# A fitted model's guesses

At the ML-r2SCAN and r2SCAN+rVV10 level, Rb₂S₂ (rubidium disulfide) (Immm) shows a birefringence δ of 0.137.
According to ML-r2SCAN and HSE06, As2 Ba2 Cu1 O8 (C2/m) has a birefringence δ of 0.075.
At the ML-r2SCANh, of the electrons alone, at long wavelengths level, ScNbO₄ (scandium niobate) (P2/c) shows a birefringence δ of 0.118.
According to ML-PBE0, of the electrons alone, at long wavelengths, Ga4 Nb4 O24 Pb1 Sr7 (P3m1) has a birefringence δ of 0.018.
At the ML-r2SCAN level, F8 H4 Na6 Ni3 (I4/mcm) shows a birefringence δ of 0.038.
According to ML-r2SCAN, Ce1 Mg1 S5 Sr2 (Cmc2₁) has a birefringence δ of 0.194.
At the ML-r2SCAN and r2SCAN+rVV10 level, Ga2S3 (Cmc21) shows a birefringence δ of 0.203.
At the ML-r2SCAN level, Zn2P2O7 (P-1) shows a birefringence δ of 0.031.
According to ML-r2SCAN+U and HSE06, Y5Al2Ni2O14 (Pnma) has a birefringence δ of 0.178.
According to ML-r2SCAN and r2SCAN+rVV10, O9 Sn4 (R3̄) has a birefringence δ of 0.080.
At the ML-r2SCAN level, TlNaF4 (I4/mcm) shows a birefringence δ of 0.021.
At the ML-r2SCAN, of the electrons alone, at long wavelengths level, UO₃ (uranium(VI) oxide) (Fd3̄m) shows a birefringence δ of 0.021.
According to ML-r2SCAN, Cu₂GeS₃ (copper germanium sulfide) (Cmc2₁) has a birefringence δ of 0.157.
At the ML-r2SCAN level, Ag4 La2 O5 (Pnna) shows a birefringence δ of 0.051.
According to ML-HSE06, wurtz-stannite Ag₂ZnSiS₄ has a birefringence δ of 0.098.
According to ML-r2SCAN, tetragonal barium magnesium disilicate has a birefringence δ of 0.017.
According to ML-HSE06, C₆H₁₂TcPa₈O₄ (P1̄) has a birefringence δ of 0.214.
According to ML-r2SCAN+rVV10 and HSE06, Fe1 H14 Li16 N6 S4 (P1̄) has a birefringence δ of 0.048.
At the ML-HSE06 level, As2 Ca1 O6 (P3̄1m) shows a birefringence δ of 0.153.
At the ML-HSE06, of the electrons alone, at long wavelengths level, Co1 F1 N3 (P4/nmm) shows a birefringence δ of 0.440.
According to ML-HSE06, of the electrons alone, at long wavelengths, Ba2 Mn3 O18 Se6 (P2₁/c) has a birefringence δ of 0.071.
At the ML-r2SCAN+U and HSE06 level, Tl3Ni2F7 (I4/mmm) shows a birefringence δ of 0.022.
At the ML-HSE06 level, Bi2 Ge1 O5 (Cmc2₁) shows a birefringence δ of 0.074.